Values estimated by a neural network for possibly hypothetical materials (not first-principles results).

ML-r2SCAN+rVV10 run on ruthenium monosilicide [P4/nmm, #129] finished: crystal binding energy relative to isolated atoms = 6.33 eV/atom
ML-r²SCAN run on Mg3Au4Ga2 [P3m1, #156] finished: crystal binding energy relative to isolated atoms = 3.12 eV/atom
ML-r2SCAN+rVV10 run on RbTiCdAs2 [P3m1, #156] finished: crystal binding energy relative to isolated atoms = 3.21 eV/atom
ML-r²SCAN run on LaCoRhSi2 [I-4m2] finished: crystal binding energy relative to isolated atoms = 5.58 eV/atom
ML-r2SCAN+rVV10 run on Ag2AsSe3 [Pnma, #62] finished: crystal binding energy relative to isolated atoms = 2.96 eV/atom
ML-r²SCAN run on SnMnRuAl [F-43m] finished: crystal binding energy relative to isolated atoms = 4.34 eV/atom
ML-r²SCAN run on Ca2CdN2 [C2/m, #12] finished: crystal binding energy relative to isolated atoms = 3.57 eV/atom
ML-r²SCAN run on scandium monoxide [P6_3/mmc, #194] finished: crystal binding energy relative to isolated atoms = 6.60 eV/atom
ML-r²SCAN run on Ba5LaMg4Ir2 [Cmmm] finished: crystal binding energy relative to isolated atoms = 3.09 eV/atom
ML-r2SCAN+rVV10 run on SrMg2Cu3P3H3 [P3m1] finished: crystal binding energy relative to isolated atoms = 3.41 eV/atom
ML-r²SCAN run on YN2ZrP [P4/nmm] finished: crystal binding energy relative to isolated atoms = 6.07 eV/atom
ML-r²SCAN run on K2N2F [C2/m, #12] finished: crystal binding energy relative to isolated atoms = 3.62 eV/atom
ML-r2SCAN+rVV10 run on AgSn2 [I-42m, #121] finished: crystal binding energy relative to isolated atoms = 3.17 eV/atom
ML-r²SCAN run on CoBiO3 [R-3, #148] finished: crystal binding energy relative to isolated atoms = 4.33 eV/atom
ML-r²SCAN run on NbTi3Ir4GeSb3 [P-4m2, #115] finished: crystal binding energy relative to isolated atoms = 5.84 eV/atom
ML-r²SCAN run on Zr2HfCrOs4 [R-3m, #166] finished: crystal binding energy relative to isolated atoms = 7.11 eV/atom
ML-r²SCAN run on Mo6IrPt [Pm-3] finished: crystal binding energy relative to isolated atoms = 5.98 eV/atom
ML-r2SCAN+rVV10 run on Cu6B3HgN4 [P3m1, #156] finished: crystal binding energy relative to isolated atoms = 4.87 eV/atom
ML-r²SCAN run on MgRu5 [P-62m] finished: crystal binding energy relative to isolated atoms = 5.46 eV/atom
ML-r²SCAN run on Li3Ti5Cu4 [P4/mmm] finished: crystal binding energy relative to isolated atoms = 3.68 eV/atom
ML-r²SCAN run on TiPt6Sn [Fm-3m, #225] finished: crystal binding energy relative to isolated atoms = 5.94 eV/atom
ML-r2SCAN+rVV10 run on Ca2CeZrTe6 [P1] finished: crystal binding energy relative to isolated atoms = 4.36 eV/atom
ML-r2SCAN+rVV10 run on MgIn2Cl2F2 [C2/m, #12] finished: crystal binding energy relative to isolated atoms = 3.74 eV/atom
ML-r²SCAN run on Mg3TiV3Ga3Sn2 [P-1, #2] finished: crystal binding energy relative to isolated atoms = 3.46 eV/atom